Estimates for ideal, clean interfaces

## LaMg3(100)/Pb2OClF(010)
surrogate r2SCAN+rVV10 results
remark: this method failed a lab check: work of separation
work of separation: 0.61 J/m²

## Fd-3m LaRh2(111) on P63/mmc LiO(0001)
surrogate r2SCAN+rVV10 results
remark: this method failed a lab check: work of separation
work of separation: 4.17 J/m²